- Cu<sub>2</sub>Y (Imma), one copper and one yttrium atom with their lattice sites swapped, charge: 0: ML-r2SCAN meta-GGA swap energy ΔE<sub>swap</sub> for two nearby atoms 2.67 eV
- AsGe<sub>7</sub>Sc<sub>28</sub>Te<sub>8</sub> (Pm), one germanium and one tellurium atom with their lattice sites swapped, charge: 0: ML-r2SCAN meta-GGA swap energy ΔE<sub>swap</sub> for two nearby atoms 0.21 eV
- Mo<sub>8</sub>TaW<sub>3</sub> (Cmmm), one tungsten and one molybdenum atom with their lattice sites swapped, charge: 0: ML-r2SCAN meta-GGA swap energy ΔE<sub>swap</sub> for two nearby atoms -0.01 eV
- B<sub>2</sub>CoMn<sub>5</sub> (I4/mcm), one boron and one cobalt atom with their lattice sites swapped, charge: 0: ML-r2SCAN meta-GGA swap energy ΔE<sub>swap</sub> for two nearby atoms 1.65 eV